- amorphous Si86C14 oxynitride with 47% N: ML-r²SCAN+rVV10 (remark: a learned potential made the glass) per-atom formation energy -1.87 eV/atom
- amorphous 52.7Ga2O3·47.3TiO2: ML-r²SCAN (remark: a learned potential made the glass) ΔE_form -2.51 eV/atom
- cubic MgAu(111)/fluorite-type PtIn2(111): ML-r²SCAN+rVV10 (remark: this method failed a lab check) work of separation (WoS) 1.84 J/m^2
- Cr4Ni27Sn2W3 (Fmmm), (001) slab: ML-r²SCAN ΔE_CO* (r2SCAN) -1.85 eV